Estimates from a network trained on simulations for known or invented materials (not calculations):

ML-r²SCAN+rVV10 with HSE06 band edges gives Dy on Cd's site in MgCdGe2As4 (I-4) (in the growth that favours it most) (remark: further charges may be stable) a formation energy with Fermi level in mid gap of 1.83 eV.

ML-HSE06 on a learned potential's paths predicts that yttrium vacancy diffusion in Y2Ge2O7 (C2/m) (ion charge: 3, path: the easiest) has a migration barrier of 1.52 eV.